Estimates, from a fitted model

Columns: ML-estimated volume per atom [Å³]; ML-estimated Debye temperature [K]; ML-estimated ΔH_f [eV/at.]
Eu0.75Ba0.25Al2Si2: 22.3 354 -0.44
K3Cu3Te2: 28.7 203 -0.59
H2Te2S: 20.6 173 -0.03
Na2NiNb2H2O6: 11.36 450 -2.07
Sb2CdP6O21: 13.12 427 -2.17
NaEuPO4F: 12.32 416 -3.15
TmIr4B: 14.72 296 -0.55
K4PbS4: 31.1 185 -1.08
Al2Sb2H16C4Se7N2: 15.35 200 -0.30
As10Au7I [P-31m]: 22.5 178 -0.03
TaVInC: 14.36 383 -0.40
Co2BiPO6: 12.28 381 -1.81
K2SnGe2H2O8: 13.45 361 -1.87
Ba2FeHO9P2: 13.34 377 -2.66
Te3As2SI2F12: 21.5 145 -1.55
Ti4CoW1.96Mo0.04: 15.66 340 -0.12